ZnGaAlTe2Se2 (space group P1)
functional: ML-r2SCAN+rVV10 shifted to the HSE06 gap
α_direct at λ = 589 nm: 0.0 per μm

Rh2InGa2 (space group I4/mmm)
functional: ML-DFT-r2SCAN
lowest plasmon energy: 14.7 eV

Mn4As3S5 (space group R3)
functional: ML-DFT-r2SCAN
current spin polarisation P: 74 %

SrAg2GeS4 (space group P3121)
functional: ML-r2SCAN+rVV10
predicted direct gap Eg^dir: 1.59 eV